Crystal	Space group	System	Theory	Remark	Transition level above valence band (+1/0) [eV]
MgSn$_{2}$HgP$_{4}$	P$\bar{1}$	P-on-Hg antisite defect	ML-DD-RSH-CAM	further charges may be stable	1.18
Hf$_{3}$ZrO$_{8}$	P$\bar{1}$	substitutional F impurity at the O site	ML-r2SCAN with HSE06 band edges	further charges may be stable	4.96
Cd$_{4}$TeSe$_{2}$S	I$\bar{4}$2m	substitutional F impurity at the Te site	ML-DD-RSH-CAM	further charges may be stable	1.98
ScVO$_{4}$	Cmcm	substitutional Cl impurity at the O site	ML-HSE06	further charges may be stable	2.97
BaCa$_{2}$P$_{2}$	P$\bar{3}$m1	substitutional La impurity at the Ca site	ML-HSE06	further charges may be stable	2.15
MgP$_{2}$	P4$_{3}$2$_{1}$2	substitutional Po impurity at the P site	ML-r2SCAN with HSE06 band edges	further charges may be stable	1.35
Hf$_{2}$N$_{2}$Se	P6$_{3}$/mmc	substitutional Nb impurity at the Hf site	ML-HSE06	further charges may be stable	1.38
CrSi$_{2}$	P6$_{2}$22	substitutional Ge impurity at the Si site	ML-HSE06	further charges may be stable	0.12
LiMg9TlZn4S14	Pmm2	Gd on Tl's site	ML-HSE06	further charges may be stable; 4f levels left out	2.53
Sr$_{2}$SnSe$_{3}$	P$\bar{3}$m1	substitutional N impurity at the Sr site	ML-HSE06	further charges may be stable	0.36
Ba$_{2}$GeO$_{4}$	P2$_{1}$/c	Ge interstitial	ML-r2SCAN with HSE06 band edges	further charges may be stable	3.66
Bi$_{2}$Te$_{2}$S	R$\bar{3}$m	substitutional Cl impurity at the S site	ML-DD-RSH-CAM	further charges may be stable	0.69
ZnO	P6$_{3}$mc	substitutional Fe impurity at the Zn site	ML-DD-RSH-CAM	further charges may be stable	3.20
LiSmMo$_{2}$O$_{8}$	P2/c	O interstitial	ML-HSE06	further charges may be stable; 4f levels left out	1.58
LaSb$_{3}$S$_{6}$	Pc	vacancy on the S sublattice	ML-DD-RSH-CAM	further charges may be stable	1.21
Al5P3Se3	Pmm2	Se on Al's site	ML-r2SCAN with HSE06 band edges	further charges may be stable	0.46